Machine-learning estimates, not calculations

Calculations on the first-neighbour pair formed by As at a site normally held by Si and Ag substituting for Si in silicon with surrogate HSE06 yield a binding energy of the +1 complex of 0.59 eV.
Calculations on a complex of substitutional fluorine on the oxygen sublattice and interstitial copper in β-Ga2O3 with ML-predicted HSE06 yield a binding energy for E_F pinned at mid-gap of -0.29 eV.
With ML-estimated HSE06, we obtain for Si replacing an O atom paired with a Fe interstitial in cubic Y2O3 [Ia-3] a binding energy, neutral complex from neutral partners of 1.79 eV.
With ML-predicted HSE06, we obtain for the 1NN complex of substitutional Sn on the Ga site with a single Hf atom replacing Ga in wurtzite GaN a complex binding energy for total charge +1 of -0.33 eV.